{"formula": "amorphous Ni91Ge9 oxide", "xc": "ML-r2SCAN with HSE06's shift", "remark": "a learned potential made the glass; this method failed a lab check", "estimated Tauc gap [eV]": 3.84}
{"formula": "Ti0.8K0.2O0.94N0.51 glass", "xc": "ML-r2SCAN with HSE06's shift", "remark": "a learned potential made the glass; this method failed a lab check", "estimated Tauc gap [eV]": 3.13}
{"formula": "amorphous Si74B17Ca9 oxynitride with 13% N", "xc": "ML-r2SCAN with HSE06's shift", "remark": "a learned potential made the glass; this method failed a lab check", "estimated Tauc gap [eV]": 6.13}
{"formula": "Se57Ag22Ga21 glass", "xc": "ML-r2SCAN with HSE06's shift", "remark": "a learned potential made the glass; this method failed a lab check", "estimated Tauc gap [eV]": 1.23}
{"formula": "Se58Ge19Si18Te5 glass", "xc": "ML-r2SCAN with HSE06's shift", "remark": "a learned potential made the glass; this method failed a lab check", "estimated Tauc gap [eV]": 1.63}
{"formula": "HfO2-Y2O3-ZrO2 glass (23 mol% ZrO2 and 21.2 mol% Y2O3, balance HfO2)", "xc": "ML-r2SCAN with HSE06's shift", "remark": "a learned potential made the glass; this method failed a lab check", "estimated Tauc gap [eV]": 5.35}
{"formula": "Ge0.6Si0.4 glass", "xc": "ML-r2SCAN with HSE06's shift", "remark": "a learned potential made the glass; this method failed a lab check", "estimated Tauc gap [eV]": 0.88}
{"formula": "Al2O3-Nb2O5-TiO2 glass (16.5 mol% TiO2 and 10.1 mol% Nb2O5, balance Al2O3)", "xc": "ML-r2SCAN with HSE06's shift", "remark": "a learned potential made the glass; this method failed a lab check", "estimated Tauc gap [eV]": 4.33}
{"formula": "Al2O3-Y2O3-B2O3 glass (23 mol% Y2O3 and 6 mol% B2O3, balance Al2O3)", "xc": "ML-r2SCAN with HSE06's shift", "remark": "a learned potential made the glass; this method failed a lab check", "estimated Tauc gap [eV]": 5.88}
{"formula": "amorphous Al55La27Zr15Si3 oxide", "xc": "ML-r2SCAN with HSE06's shift", "remark": "a learned potential made the glass; this method failed a lab check", "estimated Tauc gap [eV]": 5.73}
{"formula": "Mg0.73Hf0.21Ge0.06O0.88N0.26 glass", "xc": "ML-r2SCAN with HSE06's shift", "remark": "a learned potential made the glass; this method failed a lab check", "estimated Tauc gap [eV]": 3.83}
{"formula": "Si0.35Al0.32B0.18Zr0.15O0.79N0.64 glass", "xc": "ML-r2SCAN with HSE06's shift", "remark": "a learned potential made the glass; this method failed a lab check", "estimated Tauc gap [eV]": 3.91}
{"formula": "amorphous Ta59Ti26Zr15 oxide", "xc": "ML-r2SCAN with HSE06's shift", "remark": "a learned potential made the glass; this method failed a lab check", "estimated Tauc gap [eV]": 4.38}
{"formula": "S92In8 glass", "xc": "ML-r2SCAN with HSE06's shift", "remark": "a learned potential made the glass; this method failed a lab check", "estimated Tauc gap [eV]": 2.17}
{"formula": "TiO2-ZrO2-Nb2O5 glass (39.2 mol% ZrO2 and 5.8 mol% Nb2O5, balance TiO2)", "xc": "ML-r2SCAN with HSE06's shift", "remark": "a learned potential made the glass; this method failed a lab check", "estimated Tauc gap [eV]": 4.16}
{"formula": "amorphous La86Al10Si4 oxide", "xc": "ML-r2SCAN with HSE06's shift", "remark": "a learned potential made the glass; this method failed a lab check", "estimated Tauc gap [eV]": 5.07}